Rough figures, taken from calculations and perturbed at random

Calculations on the C_Si-Cl_C complex in 4H-SiC with approximate HSE06 (remark: C_Si–Cl_C can rearrange into a lower defect) yield a E(+1/0) − E_VBM of 2.78 eV.
With approximate HSE06, we obtain for the Ge_Zr-Mg_Zr pair in monoclinic ZrO2 (P21/c) a location of ε(-2/-4) above the valence band edge of 3.45 eV.
Calculations on Y replacing a La atom in A-La2O3 with approximate HSE06 yield a position of the +1/0 level above the VBM of 0.82 eV.
With approximate HSE06, we obtain for the B_N-Mg_B pair in bulk hexagonal BN (remark: B_N–Mg_B(+3) may not be converged) a transition level above valence band (+3/+2) of 1.7 eV.
With approximate HSE06, we obtain for a vacancy on the Sn site in rutile SnO2 (remark: v_Sn(0) can rearrange into a lower defect; the host may rearrange around v_Sn(0); the host may rearrange around v_Sn(-1); v_Sn can rearrange into a lower defect) a 0/-1 level, VBM-referenced of 2.03 eV.
Calculations on Hf on In's site next to a vacancy of Ga in InGaZnO4 (P2/m) (an ordered alloy) with approximate HSE06 (remark: Hf_In–v_Ga(+3) can rearrange into a lower defect; the host may rearrange around Hf_In–v_Ga(+3); Hf_In–v_Ga(+2) can rearrange into a lower defect; the host may rearrange around Hf_In–v_Ga(+2); Hf_In–v_Ga can rearrange into a lower defect) yield a transition level for +3/+2 relative to the VBM of 0.27 eV.
Calculations on Fe on Al's site in alpha-Al2O3 (R-3c) with approximate HSE06 yield a location of ε(+1/0) above the valence band edge of 0.15 eV.
With approximate HSE06, we obtain for a Ge_Al substitution next to a Ge_Al substitution in w-AlN (remark: the host may rearrange around Ge_Al–Ge_Al(-2)) a transition level above valence band (0/-2) of 4.99 eV.
With approximate HSE06, we obtain for B on the Si site in alpha-quartz SiO2 (P3221) a thermodynamic charge transition level (+1/0) from the valence band of 0.86 eV.
With approximate HSE06, we obtain for a complex of Ti on the Hf site and Y replacing a Hf atom in HfZrO4 (Pc) (an ordered alloy) a -1/-2 charge-state transition energy above the VBM of 3.9 eV.
With approximate HSE06, we obtain for a missing O atom beside a P atom occupying a Ge site in alpha-quartz GeO2 (P3121) (remark: P_Ge–v_O(+3) has rearranged away from the named sites; P_Ge–v_O(+3) may not be converged) a ε(+3/+1) above the valence band maximum of 1.91 eV.
With approximate HSE06, we obtain for As replacing a N atom next to a vacant N site in wurtzite GaN (P63mc) a transition level above valence band (+1/0) of 2.87 eV.
With approximate HSE06, we obtain for the 1NN complex of the Si_Hf substitutional defect with F at an interstitial site in monoclinic HfO2 (remark: Si_Hf–F_i(+2) can rearrange into a lower defect; the host may rearrange around Si_Hf–F_i(0); Si_Hf–F_i can rearrange into a lower defect; the host may rearrange around Si_Hf–F_i(+2)) a transition level above valence band (+2/0) of 0.01 eV.
With approximate HSE06, we obtain for O replacing an As atom in zinc-blende AlAs a location of ε(0/-1) above the valence band edge of 1.56 eV.
With approximate HSE06, we obtain for a complex of Ge replacing a C atom and a P atom occupying a C site in C (Fd-3m) a transition level above valence band (+1/0) of 4.36 eV.
With approximate HSE06, we obtain for Bi on Si's site next to Pt on Si's site in Si-I (remark: Bi_Si–Pt_Si(-1) has rearranged away from the named sites) a 0/-1 level, VBM-referenced of 0.6 eV.
Calculations on a F_i interstitial beside a vacancy on the germanium site in SiGe, ordered as zinc blende (the real alloy is random) with approximate HSE06 (remark: v_Ge–F_i(+1) can rearrange into a lower defect; v_Ge–F_i can rearrange into a lower defect) yield a ε(+1/-1) above the valence band maximum of 0.07 eV.
With approximate HSE06, we obtain for a single H interstitial and a vacancy on the B sublattice on neighbouring sites in zinc-blende BAs (remark: at or just beyond a band edge in HSE06) a position of the +1/0 level above the VBM of -0.15 eV.
Calculations on the B_Si-La_Hf pair in hafnon, HfSiO4 with approximate HSE06 yield a 0/-1 level, VBM-referenced of 2.14 eV.
Calculations on a vacancy on the S sublattice in the first coordination shell of Na on the Zn sublattice in zinc-blende ZnS with approximate HSE06 yield a (+1/-1) level measured from the valence band maximum of 1.72 eV.
Calculations on the O_i defect and F on the O sublattice on neighbouring sites in cubic Y2O3 with approximate HSE06 (remark: F_O–O_i(-1) has rearranged away from the named sites; F_O–O_i(-2) has rearranged away from the named sites; at or just beyond a band edge in HSE06) yield a E(-1/-2) − E_VBM of 5.68 eV.
With approximate HSE06, we obtain for a missing Ge atom in diamond-cubic Ge (Fd-3m) a thermodynamic charge transition level (-2/-3) from the valence band of 0.87 eV.
With approximate HSE06, we obtain for S at an As site paired with interstitial H in zinc-blende GaAs (F-43m) a +2/0 level relative to the VBM of 0.21 eV.
Calculations on Ca on the Ga sublattice next to Mg at a site normally held by Ga in monoclinic Ga2O3 with approximate HSE06 yield a 0/-1 ionization level above the VBM of 0.79 eV.